- crystalline NbPbC2 on amorphous ZrO2: ML-r2SCAN meta-GGA (remark: a learned potential made the glass) rigid work of separation 0.93 J m-2
- LuTc on an a-ZrO2 substrate, with 7 O/nm² at the interface: ML-r2SCAN meta-GGA (remark: a learned potential made the glass) rigid work of separation 4.15 J m-2
- Te3Sr on an a-ZrO2 substrate: ML-r2SCAN meta-GGA (remark: a learned potential made the glass) rigid work of separation 1.23 J m-2
- largely disordered Tl3Zr on an a-HfO2 substrate, with 7 O/nm² at the interface: ML-r2SCAN meta-GGA (remark: a learned potential made the glass) rigid work of separation 3.45 J m-2
- RuY on an a-ZrO2 substrate, with 7 O/nm² at the interface: ML-r2SCAN meta-GGA (remark: a learned potential made the glass) rigid work of separation 3.66 J m-2
- PtY on an a-HfO2 substrate, with 7 O/nm² at the interface: ML-r2SCAN meta-GGA (remark: a learned potential made the glass) rigid work of separation 3.60 J m-2
- SnSr on an a-ZrO2 substrate: ML-r2SCAN meta-GGA (remark: a learned potential made the glass) rigid work of separation 2.02 J m-2
- crystalline Sn3Ta on an a-HfO2 substrate: ML-r2SCAN meta-GGA (remark: a learned potential made the glass) rigid work of separation 0.90 J m-2
- Sr3Ir on amorphous SiO2: ML-r2SCAN meta-GGA (remark: a learned potential made the glass) rigid work of separation 2.38 J m-2
- crystalline MoTiC2 on an a-HfSiO4 substrate: ML-r2SCAN meta-GGA (remark: a learned potential made the glass) rigid work of separation 0.83 J m-2
- largely disordered AgZr on an a-SiO2 substrate: ML-r2SCAN meta-GGA (remark: a learned potential made the glass) rigid work of separation 1.77 J m-2
- Ga3Y on amorphous HfSiO4: ML-r2SCAN meta-GGA (remark: a learned potential made the glass) rigid work of separation 1.32 J m-2
- largely disordered BaW on amorphous HfSiO4: ML-r2SCAN meta-GGA (remark: a learned potential made the glass) rigid work of separation 2.60 J m-2
- W3Zn on an a-HfO2 substrate: ML-r2SCAN meta-GGA (remark: a learned potential made the glass) rigid work of separation 1.91 J m-2
- crystalline Ru3ScC4 on an a-Al2O3 substrate, with 7 O/nm² at the interface: ML-r2SCAN meta-GGA (remark: a learned potential made the glass) rigid work of separation 2.18 J m-2
- Co3Pt on an a-SiO2 substrate: ML-r2SCAN meta-GGA (remark: a learned potential made the glass) rigid work of separation 0.77 J m-2
- Co3Mg on amorphous ZrO2 with 7 O/nm² between them: ML-r2SCAN meta-GGA (remark: a learned potential made the glass) rigid work of separation 3.42 J m-2
- Ru3Sr on an a-Al2O3 substrate: ML-r2SCAN meta-GGA (remark: a learned potential made the glass) rigid work of separation 1.83 J m-2
- crystalline ReZr on an a-HfO2 substrate, with 4.5 O/nm² at the interface: ML-r2SCAN meta-GGA (remark: a learned potential made the glass) rigid work of separation 3.82 J m-2
- Sr3La on an a-SiO2 substrate: ML-r2SCAN meta-GGA (remark: a learned potential made the glass) rigid work of separation 3.26 J m-2
- crystalline Ni3Mg on an a-ZrO2 substrate: ML-r2SCAN meta-GGA (remark: a learned potential made the glass) rigid work of separation 2.48 J m-2
- crystalline Nb3V on an a-Al2O3 substrate: ML-r2SCAN meta-GGA (remark: a learned potential made the glass) rigid work of separation 3.20 J m-2
- PtSn on an a-SiO2 substrate: ML-r2SCAN meta-GGA (remark: a learned potential made the glass) rigid work of separation 0.07 J m-2
- PtSr on amorphous SiO2: ML-r2SCAN meta-GGA (remark: a learned potential made the glass) rigid work of separation 1.69 J m-2